## germanium dibromide (GeBr2) (P2_1/m, #11)
ML-HSE results
predicted electronic band gap: 3.04 eV

## Li2PdTiS4 (I-42m, #121)
ML-HSE results
predicted electronic band gap: 1.52 eV